Estimates for ideal, clean interfaces

| Formula | Theory | Remark | Result |
|---|---|---|---|
| SrIn2P2(10-10) covered by ZrSi2(021) | ML-r²SCAN+rVV10 | this method failed a lab check: work of separation | work of separation per unit area 0.8 J/m2 |
| P-31m Ta2N(11-2-1) on Pnma GeSe(100) | ML-r²SCAN+rVV10 | this method failed a lab check: work of separation | work of separation per unit area 2 J/m2 |
| CaF2(110) covered by Cu(111) | ML-r²SCAN+rVV10 | this method failed a lab check: work of separation | work of separation per unit area 0.5 J/m2 |
| Fm-3m Na2Te(111) on Pnma Sn2S3(001) | ML-r²SCAN+rVV10 | - | work of separation per unit area 0.3 J/m2 |
| Ti2GaC(0001) covered by Bi(0001) | ML-r²SCAN+rVV10 | - | work of separation per unit area 2 J/m2 |
| P6/mmm YCu5(11-21) on P6/mmm NbB2(10-11) | ML-r²SCAN+rVV10 | - | work of separation per unit area 3.2 J/m2 |
| Ti-terminated 211 MAX-type Ti2GaC(0001) with a Ba(110) overlayer | ML-r²SCAN+rVV10 | this method has passed no lab check, and failed one on pairs that react | interface separation energy 1.8 J/m2 |
| AlF3(01-12) covered by ZnSiN2(010) | ML-r²SCAN+rVV10 | - | work of separation per unit area 1.6 J/m2 |